Learned estimates of DFT results for possibly hypothetical materials (not simulated directly):

ML-r²SCAN+rVV10 gives monolayer GaS on CuZn(110) a work of separation without relaxation of 0.30 J/m^2.

an ML model of the study of adsorption in HSE06+D4 (starting from r²SCAN's structures) predicts that the (0001) surface of SnO2 (P-3m1) has an adsorption energy of hydrogen from HSE06 with the D4 dispersion correction of 0.77 eV.

ML-r²SCAN+rVV10 with HSE06 band edges gives a zinc-blende AlSb(110)/monoclinic Y2GeO5(10-1) heterostructure a valence band offset (AlSb relative to Y2GeO5) of 3.82 eV.

ML-DFT-r2SCAN predicts that LiErSe2 (R-3m) has a mean κ_lat at 300 K with no phonon–isotope scattering (r2SCAN phonon BTE) of 2.56 W m⁻¹ K⁻¹.